Estimates for ideal, clean interfaces

With ML-estimated r²SCAN+rVV10, we obtain for NbAs(101) (I41md) on a Pt(100) (Fm-3m) substrate a work of separation per unit area of 4.34 J m⁻².

Calculations on P4/mmm NbIr(110) on R-3 Pd20Te7(01-12) with ML-estimated r²SCAN+rVV10 yield a work of separation per unit area of 3.72 J m⁻².

Calculations on Pbcn Mo2C(111) on Pm-3m HoMg(100) with ML-estimated r²SCAN+rVV10 yield a work of separation per unit area of 3.51 J m⁻².

With ML-estimated r²SCAN+rVV10, we obtain for Ni3Sn4(001) (C2/m) on an YCu5(11-21) (P6/mmm) substrate a work of separation per unit area of 2.55 J m⁻².

Calculations on Sn(100) (I41/amd) on an IrO2(100) (P42/mnm) substrate with ML-estimated r²SCAN+rVV10 yield a work of separation per unit area of 2.19 J m⁻².

With ML-estimated r²SCAN+rVV10, we obtain for NbN(10-10) (P-6m2) on a Ca2ZnN2(001) (I4/mmm) substrate (remark: this method failed a lab check: work of separation) a work of separation per unit area of 0.97 J m⁻².

With ML-estimated r²SCAN+rVV10, we obtain for F-43m VFeSb(110) on R-3m CuGaO2(01-12) a work of separation per unit area of 1.29 J m⁻².

With ML-estimated r²SCAN+rVV10, we obtain for AuSn(0001) (P63/mmc) on a SiO2(110) (I-42d) substrate (remark: this method failed a lab check: work of separation) a work of separation per unit area of 1.13 J m⁻².

With ML-estimated r²SCAN+rVV10, we obtain for F-43m BeS(110) on Fm-3m BaS(100) a work of separation per unit area of 0.4 J m⁻².

Calculations on TaB2(0001) (P6/mmm) on an InSe(0001) (P-6m2) substrate with ML-estimated r²SCAN+rVV10 (remark: this method failed a lab check: work of separation) yield a work of separation per unit area of 1.83 J m⁻².

With ML-estimated r²SCAN+rVV10, we obtain for I-42d AgAlS2(101) on Immm RbO(001) a work of separation per unit area of 0.36 J m⁻².

Calculations on Au(111) (Fm-3m) on an AuSn4(001) (Ccce) substrate with ML-estimated r²SCAN+rVV10 yield a work of separation per unit area of 1.46 J m⁻².